Machine-learning estimates, not calculations

ML-estimated HSE06 gives interstitial indium diffusion in bulk 2H-WSe2 (q=+3) a migration barrier of 1.4 eV.
surrogate HSE06 predicts that the arsenic–vacancy pair moving on the carbon sublattice in 3C-SiC (q=+1) has a migration barrier of 5.6 eV.
ML-r²SCAN gives interstitial antimony diffusion in β-Ga2O3 (q=-1) a migration barrier of 0.55 eV.
estimated r²SCAN predicts that interstitial molybdenum diffusion in anatase TiO2 (q=+3) has a migration barrier of 1.51 eV.
estimated r²SCAN gives interstitial hafnium diffusion in garnet Y3Al5O12 (q=+4) a migration barrier of 1.62 eV.
ML-predicted r²SCAN predicts that P migration by the interstitial mechanism in AlAs (F-43m) (zinc-blende, charge +3) has a migration barrier of 1.26 eV.
ML-predicted r²SCAN gives the sodium–vacancy pair moving on the molybdenum sublattice in bcc Mo a migration barrier of 1.59 eV.
ML-HSE06 predicts that interstitial tantalum diffusion in wurtzite BeO (q=+2) has a migration barrier of 1.99 eV.
ML-estimated r²SCAN gives the oxygen–vacancy pair moving on the carbon sublattice in rock-salt TiC a migration barrier of 3.66 eV.
estimated HSE06 predicts that Mo migration by the interstitial mechanism in GaP (F-43m) (zinc-blende, charge +2) has a migration barrier of 1.45 eV.
estimated HSE06 predicts that interstitial indium diffusion in bulk 2H-WS2 (q=+3) has a migration barrier of 1.36 eV.
surrogate r²SCAN predicts that the magnesium–vacancy pair moving on the silicon sublattice in diamond-cubic Si (q=+2) has a migration barrier of 1.73 eV.